Machine-learning estimates, not calculations

ML-HSE06 predicts that a nearest-neighbor pair of a Mn atom at an interstitial site and Ta on the Mo site in molybdenite (MoS2) (P63/mmc) (remark: shallow levels aren't counted) has a location of ε(+1/0) above the valence band edge of 1.27 eV.

estimated HSE06 gives substitutional Nb on the Ga site directly beside interstitial F in wurtzite GaN (remark: shallow levels aren't counted) a E(0/-1) − E_VBM of 3.07 eV.

surrogate HSE06 predicts that interstitial K next to substitutional Ta on the Hf site in monoclinic HfO2 (P21/c) (remark: shallow levels aren't counted) has a ε(0/-1) − E_V of 5.65 eV.

surrogate HSE06 gives a V_Si vacancy beside a Si_C substitution in 4H-SiC (remark: shallow levels aren't counted) a -1/-2 charge-state transition energy above the VBM of 2.34 eV.

ML-estimated HSE06 gives a complex of calcium substituting for indium and calcium on the indium site in bixbyite In2O3 (Ia-3) (remark: shallow levels aren't counted) a transition level above valence band (0/-1) of 1.18 eV.

ML-predicted HSE06 hybrid DFT predicts that the K interstitial paired with the vanadium interstitial in cubic InP (F-43m, cubic) (remark: shallow levels aren't counted) has a (2+/+) thermodynamic transition level above the valence band edge of 0.97 eV.

surrogate HSE06 gives Se in place of one O atom beside Ga on the Al site in α-Al2O3 (remark: shallow levels aren't counted) a thermodynamic charge transition level (+4/+3) from the valence band of 0.15 eV.

ML-predicted HSE06 predicts that Al on La's site next to interstitial Mn in A-type La2O3 (remark: shallow levels aren't counted) has a transition level for +7/+5 relative to the VBM of 0.3 eV.

surrogate HSE06 gives a complex of Si in place of one O atom and Sn substituting for Ge in rutile GeO2 (P42/mnm) (remark: shallow levels aren't counted) a +2/0 thermodynamic level (from VBM) of 2.14 eV.

estimated HSE06 gives Cd on the Sn sublattice and substitutional Cl on the O site on neighbouring sites in rutile SnO2 (remark: shallow levels aren't counted) a location of ε(+1/0) above the valence band edge of 0.57 eV.

ML-estimated HSE06 gives substitutional Ba on the Al site directly beside one Li atom in an interstitial position in w-AlN (remark: shallow levels aren't counted) a thermodynamic charge transition level (+1/0) from the valence band of 1.15 eV.

ML-HSE06 gives the nearest-neighbour pair of the Li_i defect and one Cu atom in an interstitial position in α-quartz SiO2 (P3221) (remark: shallow levels aren't counted) a E(+3/+2) − E_VBM of 0.89 eV.

ML-HSE06 gives the nearest-neighbour configuration of a single N interstitial and the B-on-Ga substitution in monoclinic Ga2O3 (remark: shallow levels aren't counted) a E(+4/+3) − E_VBM of 0.45 eV.

surrogate HSE06 gives the Se-on-Ge substitution as a nearest neighbour of an empty Ge lattice site in SiGe, ordered as zinc blende (the real alloy is random) (remark: shallow levels aren't counted) a thermodynamic charge transition level (0/-1) from the valence band of 0.69 eV.

ML-estimated HSE06 gives the La_Hf-P_Hf pair in HfSiO4 (I41/amd) (remark: shallow levels aren't counted) a +1/0 thermodynamic level (from VBM) of 0.51 eV.

estimated HSE06 predicts that phosphorus substituting for magnesium next to tin in place of one magnesium atom in MgO (Fm-3m) (remark: shallow levels aren't counted) has a E(+3/+1) − E_VBM of 3.89 eV.

ML-HSE06 gives the first-neighbour pair formed by Be at an interstitial site and the Zn-on-Zr substitution in Hf0.5Zr0.5O2 in hafnia's polar orthorhombic form, with Hf and Zr in alternate (001) planes (remark: shallow levels aren't counted) a position of the +3/+2 level above the VBM of 0.28 eV.

ML-predicted HSE06 predicts that As on the Ga site next to interstitial Fe in zinc-blende GaAs (F-43m) (remark: shallow levels aren't counted) has an energy of the +2/+1 transition above the valence band top of 0.46 eV.

surrogate HSE06 predicts that substitutional W on the In site immediately neighbouring one W atom in place of a host In atom in crystalline InGaZnO4, with Ga and Zn ordered in rows (remark: shallow levels aren't counted) has a +4/+3 thermodynamic level (from VBM) of 2.08 eV.

surrogate HSE06 gives the Cu_i defect next to O on the Si sublattice in silicon (remark: shallow levels aren't counted) a ε(0/-1) above the valence band maximum of 0.92 eV.

surrogate HSE06 gives the Be_i-Fe_i complex in β-Si3N4 (remark: shallow levels aren't counted) a 0/-2 thermodynamic level (from VBM) of 5.15 eV.

surrogate HSE06 gives Ge on the Al site next to Ta substituting for La in rhombohedral LaAlO3 (R-3c) (remark: shallow levels aren't counted) a +3/+2 thermodynamic level (from VBM) of 3.88 eV.